Surrogate-model predictions for known or invented materials

[ML-r2SCAN] largely disordered LuZr/HfO2 interface (remark: a learned potential made the glass; this method failed a lab check): effective work function = 3.41 eV
[ML-r2SCAN] W3Fe/HfO2 interface (remark: a learned potential made the glass; this method failed a lab check): effective work function = 3.91 eV
[ML-r2SCAN] crystalline Ta3YN4/HfO2 interface, with 4.5 interfacial O atoms per nm² (remark: a learned potential made the glass; this method failed a lab check): effective work function = 4.12 eV
[ML-r2SCAN] Sb3Si/ZrO2 interface (remark: a learned potential made the glass; this method failed a lab check): effective work function = 4.41 eV
[ML-r2SCAN] AlOs/SiO2 interface (remark: a learned potential made the glass; this method failed a lab check): effective work function = 4.02 eV
[ML-r2SCAN] LuAl/ZrO2 interface (remark: a learned potential made the glass; this method failed a lab check): effective work function = 3.62 eV
[ML-r2SCAN] W3Zr/SiO2 interface (remark: a learned potential made the glass; this method failed a lab check): effective work function = 3.86 eV
[ML-r2SCAN] Ru3W/HfSiO4 interface (remark: a learned potential made the glass; this method failed a lab check): effective work function = 4.51 eV
[ML-r2SCAN] crystalline IrHfC2/HfO2 interface (remark: a learned potential made the glass; this method failed a lab check): effective work function = 4.35 eV
[ML-r2SCAN] crystalline W3MoN4/HfO2 interface (remark: a learned potential made the glass; this method failed a lab check): effective work function = 4.78 eV
[ML-r2SCAN] Y3Nb/HfO2 interface, with 4.5 interfacial O atoms per nm² (remark: a learned potential made the glass; this method failed a lab check): effective work function = 3.32 eV
[ML-r2SCAN] Mg3Re/Al2O3 interface (remark: a learned potential made the glass; this method failed a lab check): effective work function = 3.35 eV